# Learned estimates of DFT results (not first-principles results)

| Crystal | Theory | Remark | Threshold voltage shift [V] |
|---|---|---|---|
| a-SiO₂/a-HfO₂ interface with Ge–Ga oxide interlayer (cation ratio 75:25) | ML-r²SCAN | a learned potential made the glass; this method failed a lab check; the HfO2 is largely crystalline | -0.006 |
| amorphous SiO2/HfO2 with an oxide layer of 75% W and 25% Sr | ML-r²SCAN | a learned potential made the glass; this method failed a lab check; the HfO2 is largely crystalline | -0.499 |
| a-SiO₂/a-HfO₂ interface with Dy–Tl oxide interlayer (cation ratio 50:50) | ML-r²SCAN | a learned potential made the glass; this method failed a lab check; the HfO2 is largely crystalline | -0.796 |
| amorphous SiO2/HfO2 with an oxide layer of 75% V and 25% Bi | ML-r²SCAN | a learned potential made the glass; this method failed a lab check; the HfO2 is largely crystalline | -0.370 |
| amorphous SiO2/HfO2 with an oxide layer of 75% Ca and 25% Ge | ML-r²SCAN | a learned potential made the glass; this method failed a lab check; the HfO2 is largely crystalline | -0.689 |
| (Sn,C)Ox-inserted amorphous SiO₂/HfO₂ at a cation dose of 3.6×10¹⁴ cm⁻² (50% Sn, 50% C) | ML-r²SCAN | a learned potential made the glass; this method failed a lab check; the HfO2 is largely crystalline | -0.224 |
| a-SiO₂/a-HfO₂ interface with Pa–C oxide interlayer (cation ratio 75:25) | ML-r²SCAN | a learned potential made the glass; this method failed a lab check; the HfO2 is largely crystalline | -0.294 |
| a-SiO₂/a-HfO₂ interface with Ag–Ca oxide interlayer (cation ratio 75:25) | ML-r²SCAN | a learned potential made the glass; this method failed a lab check; the HfO2 is largely crystalline | -0.977 |
| a-SiO₂/a-HfO₂ interface with Sc–Tc oxide interlayer (cation ratio 50:50) | ML-r²SCAN | a learned potential made the glass; this method failed a lab check; the HfO2 is largely crystalline | -0.217 |
| a-SiO₂/a-HfO₂ interface with Ge–Sc oxide interlayer (cation ratio 75:25) | ML-r²SCAN | a learned potential made the glass; this method failed a lab check; the HfO2 is largely crystalline | -0.074 |
| amorphous SiO2/HfO2 with an oxide layer of 50% Pb and 50% V | ML-r²SCAN | a learned potential made the glass; this method failed a lab check; the HfO2 is largely crystalline | -0.565 |
| a-SiO₂/a-HfO₂ interface with Be–Te oxide interlayer (cation ratio 75:25) | ML-r²SCAN | a learned potential made the glass; this method failed a lab check; the HfO2 is largely crystalline | -0.112 |